Machine-learning estimates:

## Fe(110) bonded to Ca-terminated orthorhombic perovskite-type CaSnO$_{3}$(010)
ML-r2SCAN+rVV10 with HSE06 band edges results
φ$_{Bn}$: 0.27 eV

## Al$_{2}$CS (space group P$\bar{4}$m2), $\mathrm{F_{S}}$ center
ML-r2SCAN with HSE06 band edges results
remark: further charges may be stable
(+/0) thermodynamic transition level above the valence band edge: 1.07 eV

## In0.25Ga0.75As0.1875Sb0.8125/InAs on InSb(001)
ML-HSE06+SOC results
remark: this method failed a lab check
conduction band discontinuity ΔE$_{c}$ (positive if higher in InAs): -0.43 eV

## amorphous Si59Al35B6 oxynitride with 50% N
ML-r2SCAN with HSE06's shift results
remark: a learned potential made the glass; this method failed a lab check
predicted optical band gap (Tauc): 5.10 eV

## Zn(0001) bonded to orthorhombic perovskite-type NaTaO$_{3}$(120)
ML-r2SCAN+rVV10 with HSE06 band edges results
φ$_{Bn}$: -0.02 eV

## Ti$_{2}$Co$_{2}$O$_{7}$ (space group C2/c), $\mathrm{V_{Co}}$ center, defect formation energy minimized over growth conditions
ML-r2SCAN with HSE06 band edges results
remark: further charges may be stable
E$_{form}$ (E$_{F}$ at midgap): 3.26 eV

## a-HfSiO$_{x}$N$_{y}$ (Hf:Si = 63:37, O:N = 85:15)
ML-r2SCAN+rVV10 results
remark: a learned potential made the glass
Young's modulus (Y): 126 GPa

## amorphous Si54La46 oxide
ML-HSE06 results
remark: a learned potential made the glass
predicted electronic band gap taking tail states into account: 5.76 eV